A fitted model's guesses for materials that may not exist

| formula | method | remark | conduction-band edge of the second layer above that of the first layer [eV] |
|---|---|---|---|
| potassium niobate/CaGe0.25Ti0.75O3, coherently strained to (001)-oriented BaZr0.75Sn0.25O3 | an ML model of a dielectric-dependent hybrid + spin-orbit coupling | this method failed a lab check | 0.54 |
| β-Al1.25In0.25Ga0.5O3/β-Ga1.25Al0.75O3, coherently strained to (010)-oriented β-AlGaO3 | an ML model of a dielectric-dependent hybrid + spin-orbit coupling | this method failed a lab check | 0.09 |
| potassium tantalate/PbGe0.75Ti0.25O3, coherently strained to (001)-oriented K0.5Na0.5NbO3 | an ML model of a dielectric-dependent hybrid + spin-orbit coupling | this method failed a lab check | -0.09 |
| Pb0.5Sr0.5SnO3/Sr0.5Ba0.5TiO3, coherently strained to (001)-oriented K0.5Ag0.5TaO3 | an ML model of a dielectric-dependent hybrid + spin-orbit coupling | this method failed a lab check | -0.39 |
| β-Al0.25In0.25Ga1.5O3/β-Ga1.25Al0.75O3, coherently strained to (001)-oriented β-Al1.25Ga0.75O3 | an ML model of a dielectric-dependent hybrid + spin-orbit coupling | this method failed a lab check | 0.77 |
| lanthanum lutetium oxide/lead metastannate, coherently strained to (001)-oriented Ba0.5Sr0.5Zr0.75Sn0.25O3 | an ML model of a dielectric-dependent hybrid + spin-orbit coupling | this method failed a lab check | -3.46 |
| β-Al0.5In0.25Ga1.25O3/β-Al1.25In0.25Ga0.5O3, coherently strained to (010)-oriented β-AlIn0.5Ga0.5O3 | an ML model of a dielectric-dependent hybrid + spin-orbit coupling | this method failed a lab check | 0.50 |
| silver tantalate/potassium niobate, coherently strained to (001)-oriented LaScO3 | an ML model of a dielectric-dependent hybrid + spin-orbit coupling | this method failed a lab check | -0.73 |
| PbSn0.75Hf0.25O3/lead metastannate, coherently strained to (001)-oriented PrScO3 | an ML model of a dielectric-dependent hybrid + spin-orbit coupling | this method failed a lab check | -0.42 |
| BaSn0.25Ti0.75O3/LaAl0.25Sc0.75O3 on KTaO3(001) | an ML model of a dielectric-dependent hybrid + spin-orbit coupling | this method failed a lab check | 2.86 |
| SrTi0.5Hf0.5O3/lead hafnate, coherently strained to (001)-oriented BaTiO3 | an ML model of a dielectric-dependent hybrid + spin-orbit coupling | this method failed a lab check | -0.64 |
| SrSn0.5Hf0.5O3/Ag0.5K0.5NbO3, coherently strained to (001)-oriented SrTiO3 | an ML model of a dielectric-dependent hybrid + spin-orbit coupling | this method failed a lab check | -3.34 |